compound & space group & system & method & remark & result \\
\hline
Sn0.125Ge0.875/AlP0.3125As0.6875 heterojunction, coherently strained to (110)-oriented GaAs & - & - & ML-HSE06 + SOC & this method failed a lab check & Ec(second layer) - Ec(first layer) 0.12 eV \\
AlLi5S4 & P2 & - & ML-r2SCANh & - & ε∞ 3.70 \\
Ag3NbTe2S2 & Cmm2 & Nb vacancy & ML-DD-RSH-CAM & further charges may be stable & charge-state transition level (0/-) referenced to the VBM 1.01 eV \\
LaBeAsS & R-3m & at 300 K & ML-r2SCAN+rVV10 & - & κ_lat without phonon-isotope scattering 7.0 W m-1 K-1 \\
Ag(111)/Y2O3(110) (bixbyite structure) stack & - & - & ML-r2SCAN+rVV10 & this method failed a lab check & reversible work per unit area to separate the interface into two free surfaces 0.88 J m-2 \\
cubic CoSi(110)/cubic SrTiO3(110) interface & - & - & ML-r2SCAN+rVV10 & this method failed a lab check & work per unit area to separate the interface into two free surfaces 1.32 J m-2 \\
RbKAl2Si2 & P4mm & - & ML-r2SCAN & - & bulk elastic modulus 22.6 GPa \\
Ti3Zn2O8 & P-1 & (010) surface plane & ML-r2SCAN & - & ionization potential 7.34 eV \\